Machine-learning estimates, not calculations

## GaAs, vacancy–Na complex (V_Ga–Na_Ga)
surrogate DFT-HSE06 results
E_b (positive means attraction) for (Na_Ga-V_Ga)′′ formed from Na_Ga′ + V_Ga′: 0.79 eV

## Y2O3 (Ia-3), S migration by the vacancy mechanism, bixbyite, on O's site, paired with a vacancy of O, charge 0
ML-DFT-r2SCAN results
migration barrier: 2.76 eV

## 4H-SiC, Mn–F complex (Mn_i–F_C)
ML-DFT-HSE06 results
E_b (positive means attraction) for (F_C-Mn_i)′ formed from F_C′ + Mn_i^{×}: 2.6 eV

## monoclinic ZrO2 (P2_1/c), Sn–C complex (Sn_Zr–C_O)
surrogate DFT-HSE06 results
remark: shallow levels aren't counted
transition level ε(4+/2+) measured from the VBM: 2.63 eV

## β-Si3N4, In–B complex (In_Si–B_Si)
surrogate DFT-HSE06 results
E_b (positive means attraction) for (B_Si-In_Si)^{×} formed from B_Si^{×} + In_Si^{×}: 0.9 eV

## c-BAs, Li–B complex (Li_i–B_i)
surrogate DFT-HSE06 results
remark: shallow levels aren't counted
transition level ε(2+/+) measured from the VBM: 0.36 eV

## h-BN (P6_3/mmc), Li–vacancy complex (Li_i–V_N)
estimated DFT-HSE06 results
E_b (positive means attraction) for Fermi energy at mid-gap: 0.94 eV

## 2H-WSe2, P–C complex (P_Se–C_Se)
ML-predicted DFT-HSE06 results
E_b (positive means attraction) for Fermi energy at the conduction band edge: -0.38 eV

## Si, O–N complex (O_Si–N_Si)
ML-estimated DFT-HSE06 results
E_b (positive means attraction) for Fermi energy at mid-gap: 3 eV

## monoclinic HfO2 (P21/c), Na on Hf's site next to Nb on Hf's site
estimated DFT-HSE06 results
remark: shallow levels aren't counted
transition level ε(0/2-) measured from the VBM: 1.38 eV

## ordered Hf0.5Zr0.5O2 (Pc), Mg–In complex (Mg_Hf–In_Zr), ordered alloy
estimated DFT-HSE06 results
E_b (positive means attraction) for (In_Zr-Mg_Hf)′ formed from In_Zr′ + Mg_Hf^{×}: 0.65 eV

## zinc-blende AlAs (F-43m), Al on As's site next to Be on Al's site
surrogate DFT-HSE06 results
E_b (positive means attraction) for neutral pair from neutral constituents: 1.24 eV

## HfSiO4 (I41/amd), Be on Si's site next to a vacancy of Hf
ML-DFT-HSE06 results
E_b (positive means attraction) for (Be_Si-V_Hf)^{•} formed from Be_Si^{×} + V_Hf^{•}: 1.66 eV

## hexagonal La2O3, Sn–Sb complex (Sn_La–Sb_La)
estimated DFT-HSE06 results
E_b (positive means attraction) for (Sb_La-Sn_La)^{•••} formed from Sb_La^{••} + Sn_La^{•}: 0.25 eV

## zinc blende Si0.5Ge0.5 (F-43m), Y–W complex (Y_Ge–W_Ge), ordered alloy
ML-estimated DFT-HSE06 results
E_b (positive means attraction) for (W_Ge-Y_Ge)^{•} formed from W_Ge^{••} + Y_Ge′: 0.78 eV

## MgO, interstitial Sc diffusion, charge state +3
surrogate DFT-r2SCAN results
migration barrier: 2.27 eV